A fitted model's guesses for real and hypothetical materials:

- YBiCaTe4 (space group C2/m): ML-HSE06 predicted band gap 1.6 eV
- Tm2CO (space group C2/c): ML-HSE06 (remark: 4f levels left out) predicted band gap 0.2 eV
- Na2Mn2(Se2O4)(SO3)2·2H2O (space group C2/c): ML-HSE06 predicted band gap 3.8 eV
- Ca4GeSe2 (space group I-42d): ML-HSE06 predicted band gap 1.5 eV
- AcFrS2 (space group R-3m): ML-HSE06 predicted band gap 3.5 eV
- MnBiTe2 (space group P-3m1): ML-HSE06 predicted band gap 0.0 eV
- Si14H20Zr3 (space group P-1): ML-HSE06 predicted band gap 1.3 eV
- CuAlO3 (space group R-3): ML-HSE06 predicted band gap 2.4 eV
- Nb3CoO9 (space group C2/c): ML-PBE0 predicted band gap 4.2 eV
- Ag10Bi5Sb3Au2S20 (space group Pmn21): ML-HSE06 predicted band gap 1.4 eV
- Zr3Y4N8 (space group P4132): ML-HSE06 predicted band gap 1.6 eV
- Pt4Ni2Fe9 (space group P4/mmm): ML-HSE06 predicted band gap 0.0 eV
- RbCd2MnS8H4 (space group P-1): ML-HSE06 predicted band gap 0.8 eV
- Al2ScYO6 (space group Pmc21): ML-HSE06 predicted band gap 6.6 eV
- SnTlCaKBr6 (space group P-1): ML-HSE06 predicted band gap 3.5 eV
- CuK3O (space group Pm-3m): ML-HSE06 predicted band gap 1.3 eV
- Ga2RbFrSiB2O9 (space group P-1): ML-HSE06 predicted band gap 5.7 eV
- Sr2AsF7 (space group I-4): ML-HSE06 predicted band gap 6.8 eV
- SrZnLuO3F (space group P-6): ML-HSE06 predicted band gap 4.3 eV
- PbSeCl2 (space group Pna21): an ML model of an optimally tuned hybrid with spin-orbit coupling predicted band gap 3.4 eV
- ZrZn3Hg8Te12 (space group Pm): ML-HSE06 predicted band gap 0.1 eV
- CsSiAsTe (space group P-1): ML-HSE06+D3 predicted band gap 2.1 eV
- Ga2MgBr2Cl6 (space group P-3): ML-HSE06 predicted band gap 4.7 eV
- Sn2GeS3 (space group Pnma): ML-HSE06 predicted band gap 1.2 eV
- Os2MoK3O9 (space group P-3m1): ML-HSE06 predicted band gap 0.0 eV
- CaTi2Mn2O8 (space group F23): ML-GW (G₀W₀@r2SCAN) predicted band gap 2.2 eV
- AgZn2MnS4 (space group I-42m): ML-HSE06 predicted band gap 0.0 eV
- YScMoO6 (space group Immm): ML-HSE06 predicted band gap 3.4 eV
- CePbRb2Se4 (space group P2/m): ML-HSE06 predicted band gap 1.2 eV
- Na2KAsO2S2 (space group C2): ML-HSE06 predicted band gap 4.1 eV
- Ra2Y2O5 (space group C2/m): ML-GW (G₀W₀@r2SCAN) predicted band gap 4.7 eV
- SnHgCu2Se4 (space group I-42m): ML-GW (G₀W₀@HSE06) predicted band gap 0.2 eV